Surrogate-model predictions

With estimated r2SCAN, we obtain for interstitially diffusing K, q = +1 in tetragonal ZrO2 a diffusion barrier of 1.66 eV. With ML-predicted HSE06, we obtain for Sr in place of one Si atom next to a Ti atom occupying a Si site in β-Si3N4 a binding energy associated with Sr_Si(+1) + Ti_Si(0) → Sr_Si–Ti_Si(+1) of 0.51 eV. With ML-predicted HSE06, we obtain for one Ag atom in place of a host Al atom adjacent to N substituting for O in θ-Al2O3 a pair binding energy (Ag_Al(0) + N_O(+3) → Ag_Al–N_O(+3)) of 3.23 eV. Calculations on Nb at a site normally held by Hf adjacent to Ta substituting for Hf in o-HfO2 [Pca21] with ML-HSE06 yield a binding energy of the complex formed via Nb_Hf(-1) + Ta_Hf(-4) → Nb_Hf–Ta_Hf(-5) of -0.11 eV. Calculations on Li on C's site next to Ti on Si's site in 4H-SiC [P63mc] with ML-predicted HSE06 yield a charge-conserving binding energy for Li_C(+2) + Ti_Si(0) → Li_C–Ti_Si(+2) of 0.96 eV. With ML-HSE06, we obtain for a nearest-neighbor pair of interstitial F and a Br atom occupying an O site in α-quartz GeO2 [P3121] (remark: shallow levels aren't counted) a transition level above valence band (+2/+1) of 0.21 eV. Calculations on the +1 state of interstitial Y in HfZrO4 (ordered ferroelectric) with ML-r2SCAN yield a hopping barrier for long-range diffusion of 1.83 eV. With ML-predicted r2SCAN, we obtain for La(i) in charge state +3 in wurtzite BeO a hopping barrier for long-range diffusion of 2.54 eV. With ML-estimated HSE06, we obtain for the Cd_B-Ni_B complex in BN [F-43m] a binding energy (positive if they attract) (Cd_B(-1) + Ni_B(-2) → Cd_B–Ni_B(-3)) of -0.84 eV. With ML-predicted HSE06, we obtain for substitutional Ru on the Si site in the first coordination shell of the V_Ge defect in zinc-blende SiGe [F-43m] (an ordered alloy) (remark: shallow levels aren't counted) a transition level above valence band (+1/0) of 0.02 eV. Calculations on the 1NN complex of interstitial C with a single Sn atom replacing W in bulk 2H-WSe2 with surrogate HSE06 yield a binding energy evaluated at the valence band's top of 0.97 eV. With ML-estimated HSE06, we obtain for a nearest-neighbor pair of a nickel atom at an interstitial site and gallium on the aluminum site in wurtzite AlN [P63mc] (remark: shallow levels aren't counted) a 0/-1 level below the conduction band minimum of 0.15 eV. With ML-HSE06, we obtain for C in place of one N atom paired with Ca in place of one Ga atom in wurtzite GaN a Fermi-level-dependent binding energy at mid-gap of -0.4 eV. With ML-predicted HSE06, we obtain for Pd in place of one Si atom next to Te replacing a Si atom in diamond cubic Si [Fd-3m] a binding energy (positive if they attract) (Fermi level at the valence band's top) of 0.44 eV. With ML-estimated HSE06, we obtain for the Si_Sn-W_Sn complex in litharge-type SnO (remark: shallow levels aren't counted) a +1/0 thermodynamic level below the CBM of 0.02 eV. Calculations on Hf substituting for Si paired with a Be_i interstitial in α-quartz SiO2 with ML-HSE06 yield a binding energy evaluated at the conduction band's bottom of 0.63 eV. Calculations on the O_Ge-Si_Ge pair in germanium with estimated HSE06 yield a charge-conserving binding energy for O_Ge(+1) + Si_Ge(0) → O_Ge–Si_Ge(+1) of 0.36 eV. Calculations on interstitial N atoms carrying total charge -3 in Ga2O3 (β-phase) with surrogate r2SCAN yield a migration barrier of 1.85 eV. Calculations on a nearest-neighbor pair of substitutional Se on the O sublattice and a Re_Al substitution in rhombohedral LaAlO3 with ML-predicted HSE06 (remark: shallow levels aren't counted) yield a +4/+3 thermodynamic level below the CBM of 3.35 eV. Calculations on Re in place of one W atom beside F on the S site in 2H-WS2 [P63/mmc] with surrogate HSE06 (remark: shallow levels aren't counted) yield a +1/0 level, VBM-referenced of 0.49 eV.